Estimates, from a fitted model

# ML-estimated energy gap [electron volts]; ML-estimated thermal conductivity [W/(m K)]; ML-estimated formation enthalpy [eV/atom]; ML-estimated static dielectric constant
B5 Na1 O9 Sr1: 4.88, 2.43, -2.77, 6.5
Ca9 Hf1 N10 Ti2: 2.22, 2.95, -1.39, 17
O5 W1 Zn2: 3.61, 2.76, -1.99, 16
Nd0.2Pr0.8CoO3: 0.94, 3.36, -2.57, 19
Cl5 Mn1 Tl3 (I4/mcm): 3.78, 0.494, -1.24, 18
La1 O4 Rb1 Ti1: 4.15, 1.65, -3.26, 33
Ba2 In1 S5 Sm1: 2.85, 0.91, -1.98, 16
MnAsSe3: 1.58, 3.41, -0.42, 14